# Learned estimates of DFT results for real and hypothetical materials (not simulated directly)

Q: What does ML-r2SCAN meta-GGA give for the (311) face of AgBr [#225] (from the bulk band edges)?
A: The E_vac − E_VBM is 6.05 eV.

Q: What does ML-r2SCAN+rVV10 give for the (011̄5) face of K₄Ce₃PuS₈ [#166] (from the bulk band edges)?
A: The E_vac − E_VBM is 3.23 eV.

Task: estimate the ML-r2SCAN meta-GGA result for the (111) face of Sr₃WO₆ [#12] (from the bulk band edges).
Answer: E_vac − E_VBM 5.69 eV

Task: estimate the ML-r2SCAN meta-GGA result for the (310) surface of SrBaO2 [I41/amd] (from the bulk band edges).
Answer: E_vac − E_VBM 3.36 eV

Task: estimate the ML-HSE06 hybrid DFT result for the (100) surface of C5H3ClCuNO [P21/c] (from the bulk band edges).
Answer: E_vac − E_VBM 4.88 eV

Task: estimate the ML-r2SCAN meta-GGA result for the (001) face of LiAlW₂N₄ [#58] (from the bulk band edges).
Answer: E_vac − E_VBM 3.40 eV

Task: estimate the ML-HSE06 hybrid DFT result for the (0001) face of Na₃AlBi₁₂O₃₂ [#149] (from the bulk band edges).
Answer: E_vac − E_VBM 8.20 eV

Task: estimate the ML-HSE06 hybrid DFT result for the (213̄1) face of Sn₂GeS₆ [#162] (from the bulk band edges).
Answer: E_vac − E_VBM 7.01 eV

Task: estimate the ML-r2SCAN meta-GGA result for the (011̄2) face of SrZrF₆ [#166] (from the bulk band edges).
Answer: E_vac − E_VBM 9.68 eV

Q: What does ML-HSE06 hybrid DFT give for the (011̄5) face of Pb₂Bi₂Te₅ [#164] (from the bulk band edges)?
A: The E_vac − E_VBM is 5.02 eV.

Task: estimate the ML-r2SCAN meta-GGA result for the (101̄1) face of rhombohedral ScF₃ [#167] (from the bulk band edges).
Answer: E_vac − E_VBM 11.24 eV

Task: estimate the ML-HSE06 hybrid DFT result for the (111) face of Rb₂AgSbCl₆ [#225] (from the bulk band edges).
Answer: E_vac − E_VBM 5.26 eV

Task: estimate the ML-r2SCAN+rVV10 result for the (011̄8) face of Rb₄CdSb₂ [#166] (from the bulk band edges).
Answer: E_vac − E_VBM 2.77 eV

Task: estimate the ML-r2SCAN meta-GGA result for the (001) face of BaZnSiO₄ [#8] (from the bulk band edges).
Answer: E_vac − E_VBM 5.49 eV

Q: What does ML-r2SCAN meta-GGA give for the (100) face of acetic acid (C₂H₄O₂) [#33] (from the bulk band edges)?
A: The E_vac − E_VBM is 6.98 eV.

Task: estimate the ML-r2SCAN meta-GGA result for the (111̄) face of NaLaScNbO₆ [#12] (from the bulk band edges).
Answer: E_vac − E_VBM 5.60 eV

Task: estimate the ML-r2SCAN meta-GGA result for the (102) face of Ca₂MgTi₂O₇ [#113] (from the bulk band edges).
Answer: E_vac − E_VBM 6.41 eV

Q: What does ML-HSE06 hybrid DFT give for the (001) face of Sr₃AlN₃ [#14] (from the bulk band edges)?
A: The E_vac − E_VBM is 2.36 eV.

Task: estimate the ML-HSE06 hybrid DFT result for the (102) face of Li₂LaCeF₈ [#82] (from the bulk band edges).
Answer: E_vac − E_VBM 6.29 eV

Q: What does ML-HSE06 hybrid DFT give for the (100) face of La₂Al₆In₂Ge₄S₆O₁₅ [#62] (from the bulk band edges)?
A: The E_vac − E_VBM is 6.19 eV.

Task: estimate the ML-HSE06 hybrid DFT result for the (110) surface of Y2ZnGeO6 [I-42m] (from the bulk band edges).
Answer: E_vac − E_VBM 7.00 eV

Task: estimate the ML-r2SCAN meta-GGA result for the (110) surface of LiPa3O8 [I4/mmm] (from the bulk band edges).
Answer: E_vac − E_VBM 6.53 eV

Task: estimate the ML-r2SCAN meta-GGA result for the (010) face of ZnGaScS₄ [#43] (from the bulk band edges).
Answer: E_vac − E_VBM 6.57 eV

Q: What does ML-HSE06 hybrid DFT give for the (100) face of Cs₄AgTeI₃ [#29] (from the bulk band edges)?
A: The E_vac − E_VBM is 4.15 eV.

Q: What does ML-r2SCAN+rVV10 give for the (010) face of Y₆MoI₁₀ [#2] (from the bulk band edges)?
A: The E_vac − E_VBM is 3.95 eV.

Q: What does ML-HSE06 hybrid DFT give for the (010) face of ZnC₃O₃N₅H₅ [#9] (from the bulk band edges)?
A: The E_vac − E_VBM is 8.00 eV.

Q: What does ML-r2SCAN meta-GGA give for the (001) surface of Mg2(O2)F2 [C2/m] (from the bulk band edges)?
A: The E_vac − E_VBM is 6.51 eV.

Q: What does ML-r2SCAN+rVV10 give for the (100) surface of Na3GdSe3 [P213] (from the bulk band edges)?
A: The E_vac − E_VBM is 4.76 eV.

Task: estimate the ML-r2SCAN+rVV10 result for the (201̄) face of PbI₂ [#12] (from the bulk band edges).
Answer: E_vac − E_VBM 6.36 eV

Q: What does ML-HSE06 hybrid DFT give for the (101̄) face of C₁₃H₆S₁₂ [#2] (from the bulk band edges)?
A: The E_vac − E_VBM is 5.50 eV.

Task: estimate the ML-HSE06 hybrid DFT result for the (011) face of Pb₆Lu₂O₉ [#66] (from the bulk band edges).
Answer: E_vac − E_VBM 5.42 eV

Task: estimate the ML-HSE06 hybrid DFT result for the (010) face of InBrCl₂ [#12] (from the bulk band edges).
Answer: E_vac − E_VBM 8.76 eV